Calculated results with some random noise added

formula, symmetry, system, theory, remark, result
diamond cubic Si, Fd-3m, nearest-neighbor pair of a Si atom at an interstitial site and Ge substituting for Si, approximate HSE06, -, "+2/0 level, VBM-referenced 0.69 eV"
o-HfO2, Pca21, first-neighbour pair formed by Y at a site normally held by Hf and a single Ta atom replacing Hf, approximate HSE06, some electrons of Ta_Hf–Y_Hf(-3) may be the host's own, transition level above valence band (-1/-3) 5.07 eV
β-Ga2O3, -, 1NN complex of the In-on-Ga substitution with Ca on the Ga sublattice, approximate HSE06, -, "+1/0 level, VBM-referenced 1.07 eV"
4H-SiC, -, P substituting for Si directly beside Ti at a site normally held by Si, approximate HSE06, -, transition level above valence band (+1/0) 2.28 eV
α-Al2O3, -, "extra, interstitial H atom beside C in place of one O atom", approximate HSE06, -, position of the +1/0 level above the VBM 2.27 eV
"Hf0.5Zr0.5O2 in hafnia's polar orthorhombic form, with Hf and Zr in alternate (001) planes", -, Ga on Hf's site next to Sr on Hf's site, approximate HSE06, the host may rearrange around Ga_Hf–Sr_Hf(0); the host may rearrange around Ga_Hf–Sr_Hf(-1), "0/-1 level, VBM-referenced 1.14 eV"